{"formula": "monoclinic Ga4SnO8", "sg": "C2/m", "case": "Ru interstitial (Ru_i)", "xc": "an ML model of the study of a defect (r²SCAN, against HSE06's band edges)", "remark": "further charges may be stable", "defect formation enthalpy at mid-gap EF under the growth conditions most favourable to the defect [eV]": 1.67}
{"formula": "tetragonal Nb2Ni2InSb", "sg": "I-42d", "case": "Ge on the Sb site (Ge_Sb), under the most favorable growth conditions for the defect", "xc": "ML-r²SCAN with HSE06 band edges", "remark": "further charges may be stable", "formation energy with the Fermi level at midgap [eV]": 0.76}
{"formula": "brownmillerite Ca2Al2O5", "case": "N on the O site (N_O), under the most favorable growth conditions for the defect", "xc": "ML-r²SCAN with HSE06 band edges", "remark": "further charges may be stable", "formation energy with the Fermi level at midgap [eV]": 1.47}
{"formula": "monoclinic I3CaO3", "sg": "C2/m", "case": "Cr on the I site (Cr_I), under the most favorable growth conditions for the defect", "xc": "ML-r²SCAN with HSE06 band edges", "remark": "further charges may be stable", "formation energy with the Fermi level at midgap [eV]": 3.56}
{"formula": "triclinic WO3", "sg": "P-1", "case": "H interstitial (H_i), under the most favorable growth conditions for the defect", "xc": "ML-r²SCAN with HSE06 band edges", "remark": "further charges may be stable", "formation energy with the Fermi level at midgap [eV]": -0.96}
{"formula": "monoclinic Bi2Ti2O7", "sg": "C2/m", "case": "Al on the Ti site (Al_Ti), under the most favorable growth conditions for the defect", "xc": "ML-r²SCAN with HSE06 band edges", "remark": "further charges may be stable", "formation energy with the Fermi level at midgap [eV]": -0.07}
{"formula": "tetragonal Ga2SiO5", "sg": "I41/amd", "case": "Ga self-interstitial (Ga_i), under the most favorable growth conditions for the defect", "xc": "ML-r²SCAN with HSE06 band edges", "remark": "further charges may be stable", "formation energy with the Fermi level at midgap [eV]": 1.38}
{"formula": "CuScSnTe3", "sg": "P21/m", "case": "interstitial H", "xc": "an ML model of the study of a defect (r²SCAN+rVV10, against HSE06's band edges)", "remark": "further charges may be stable", "defect formation enthalpy at mid-gap EF under the growth conditions most favourable to the defect [eV]": 1.50}
{"formula": "monoclinic Ga2Ge2O7", "sg": "P2/m", "case": "Li interstitial (Li_i)", "xc": "an ML model of the study of a defect (r²SCAN, against HSE06's band edges, with one trapped carrier's self-interaction removed)", "remark": "further charges may be stable", "defect formation enthalpy at mid-gap EF under the growth conditions most favourable to the defect [eV]": -0.35}
{"formula": "Sr3Sc2O5Cl2", "sg": "I4/mmm", "case": "interstitial S, in the growth that favours it most", "xc": "ML-r²SCAN with HSE06 band edges", "remark": "further charges may be stable", "formation energy with the Fermi level at midgap [eV]": 2.73}
{"formula": "Ba2MgBi2", "sg": "Cmc21", "case": "Eu on Mg's site, in the growth that favours it most", "xc": "ML-r²SCAN+rVV10 with HSE06 band edges", "remark": "further charges may be stable", "formation energy with the Fermi level at midgap [eV]": 0.71}
{"formula": "monoclinic RaSrCrAmO6", "sg": "C2/c", "case": "Ra monovacancy (V_Ra), under the most favorable growth conditions for the defect", "xc": "ML-r²SCAN with HSE06 band edges", "remark": "further charges may be stable", "formation energy with the Fermi level at midgap [eV]": 1.54}